ML-r²SCAN+rVV10 gives the CuTa2S4 homobilayer (remark: this method failed a lab check) an energy per unit area required to separate the layers of 0.403 J m⁻². ML-r²SCAN+rVV10 predicts that the Sr3Co2O5Br2 homobilayer (remark: this method failed a lab check) has an energy per unit area required to separate the layers of 0.315 J m⁻². ML-r²SCAN+rVV10 predicts that bilayer InI3 (space group 12) (remark: this method failed a lab check) has an energy per unit area required to separate the layers of 0.185 J m⁻². ML-r²SCAN+rVV10 gives bilayer YNaP2Se6 (remark: this method failed a lab check) an energy per unit area required to separate the layers of 0.229 J m⁻². ML-r²SCAN+rVV10 gives the NbTe2Br2 homobilayer (remark: this method failed a lab check) an energy per unit area required to separate the layers of 0.239 J m⁻². ML-r²SCAN+rVV10 predicts that bilayer NbRuSe4 (remark: this method failed a lab check) has an energy per unit area required to separate the layers of 0.371 J m⁻². ML-r²SCAN+rVV10 predicts that bilayer BiOI (remark: this method failed a lab check) has an energy per unit area required to separate the layers of 0.270 J m⁻². ML-r²SCAN+rVV10 predicts that bilayer Y4Te3Se3 (remark: this method failed a lab check) has an energy per unit area required to separate the layers of 0.274 J m⁻². ML-r²SCAN+rVV10 gives the FeI2 homobilayer (remark: this method failed a lab check) an energy per unit area required to separate the layers of 0.216 J m⁻². ML-r²SCAN+rVV10 predicts that bilayer InSiTe3 (remark: this method failed a lab check) has an energy per unit area required to separate the layers of 0.260 J m⁻². ML-r²SCAN+rVV10 gives bilayer ZrNI (group 59) (remark: this method failed a lab check) an energy per unit area required to separate the layers of 0.261 J m⁻². ML-r²SCAN+rVV10 predicts that bilayer Sr2CuSe2I2 (remark: this method failed a lab check) has an energy per unit area required to separate the layers of 0.259 J m⁻². ML-r²SCAN+rVV10 gives bilayer CuI2 (space group 166) (remark: this method failed a lab check) an energy per unit area required to separate the layers of 0.241 J m⁻². ML-r²SCAN+rVV10 gives bilayer HfNI (remark: this method failed a lab check) an energy per unit area required to separate the layers of 0.277 J m⁻². ML-r²SCAN+rVV10 gives the MgAl2Te4 homobilayer (remark: this method failed a lab check) an energy per unit area required to separate the layers of 0.226 J m⁻². ML-r²SCAN+rVV10 gives the BiPO3 homobilayer (remark: this method failed a lab check) an energy per unit area required to separate the layers of 0.353 J m⁻². ML-r²SCAN+rVV10 gives the MgIn2Se4 homobilayer (remark: this method failed a lab check) an energy per unit area required to separate the layers of 0.256 J m⁻². ML-r²SCAN+rVV10 predicts that the AgS2Br homobilayer (remark: this method failed a lab check) has an energy per unit area required to separate the layers of 0.273 J m⁻². ML-r²SCAN+rVV10 gives the ZnCu3Cl2(OH)6 homobilayer (remark: this method failed a lab check) an energy per unit area required to separate the layers of 0.739 J m⁻². ML-r²SCAN+rVV10 gives the V2Se3 homobilayer (remark: this method failed a lab check) an energy per unit area required to separate the layers of 0.344 J m⁻². ML-r²SCAN+rVV10 predicts that bilayer NbOBr2 (remark: this method failed a lab check) has an energy per unit area required to separate the layers of 0.226 J m⁻². ML-r²SCAN+rVV10 predicts that the V2S homobilayer (remark: this method failed a lab check) has an energy per unit area required to separate the layers of 0.518 J m⁻². ML-r²SCAN+rVV10 predicts that the Cd2GeBr2 homobilayer (remark: this method failed a lab check) has an energy per unit area required to separate the layers of 0.244 J m⁻². ML-r²SCAN+rVV10 predicts that the ScAgP2S6 homobilayer (remark: this method failed a lab check) has an energy per unit area required to separate the layers of 0.242 J m⁻². ML-r²SCAN+rVV10 predicts that the TiBr2 homobilayer (remark: this method failed a lab check) has an energy per unit area required to separate the layers of 0.201 J m⁻². ML-r²SCAN+rVV10 predicts that bilayer Zr5Te2S4 (remark: this method failed a lab check) has an energy per unit area required to separate the layers of 0.389 J m⁻². ML-r²SCAN+rVV10 predicts that the V2CuF12 homobilayer (remark: this method failed a lab check) has an energy per unit area required to separate the layers of 0.274 J m⁻². ML-r²SCAN+rVV10 predicts that the LuOI homobilayer (remark: this method failed a lab check) has an energy per unit area required to separate the layers of 0.265 J m⁻². ML-r²SCAN+rVV10 predicts that the Ta2PtS6 homobilayer (remark: this method failed a lab check) has an energy per unit area required to separate the layers of 0.342 J m⁻². ML-r²SCAN+rVV10 gives the TaS2Cl2 homobilayer (remark: this method failed a lab check) an energy per unit area required to separate the layers of 0.228 J m⁻². ML-r²SCAN+rVV10 predicts that the LuCl2 homobilayer (remark: this method failed a lab check) has an energy per unit area required to separate the layers of 0.200 J m⁻².